## HfPd₅Si in P4/mmm
ML-r2SCAN meta-GGA results
elastic constant (C44): 71.7 GPa

## AuScAl₄ in C2/m
ML-r2SCAN meta-GGA results
elastic constant (C44): 64.8 GPa

## BaSc₉Pt₂ in I4₁/amd
ML-r2SCAN meta-GGA results
interband ε2 (5 eV): 5.98

## ScTh3P2O3N in P21/m
ML-HSE06 hybrid DFT results
estimated least direct gap: 1.21 eV

## Rb2Ti(IO3)6 in R-3
ML-r2SCAN meta-GGA results
reflectance below the gap: 0.113

## Cu₂MnF₈ in Pbcn
ML-r2SCAN+U results
bulk over shear modulus: 2.20

## Na2Cd3Cl8 in I-42m
ML-r2SCAN + SOC results
conduction spin splitting coefficient α: 0.0467 eV Å

## Ti12Bi2RuN5 in P-62m
ML-r2SCAN meta-GGA results
magnetic moment: 0.001 μB per atom

## GeO2 in P3121, Sb on Ge's site
ML-HSE06 hybrid DFT results
remark: further charges may be stable
transition level below conduction band (0/-1): 1.38 eV

## Sr₂ErReO₆ in Fm3̄m
ML-r2SCAN meta-GGA results
elastic constant (C44): 50.8 GPa

## K5PaAsO6F3 in Pbcn
ML-r2SCAN shifted to the HSE06 gap results
efficiency of an ideal solar cell 0.5 μm thick by direct absorption: 0.0 %

## KLaMn(CN)₆ in P3̄1c
ML-r2SCAN meta-GGA results
total infrared intensity: 9907 km/mol

## Sr₃CaLa₃MgAlCo in Imm2
ML-r2SCAN meta-GGA results
size of the spin polarisation at Fermi level: 1.4 %

## SrNi2Sn in P1
ML-r2SCAN meta-GGA results
magnetic moment: 0.001 μB per atom

## Al₂GaCuAg₅ in C2/m
ML-r2SCAN meta-GGA results
interband ε2 (0.5 eV): 84

## La₃Zn₂Pt₂CuAl in Amm2
ML-r2SCAN meta-GGA results
Debye temperature: 216 K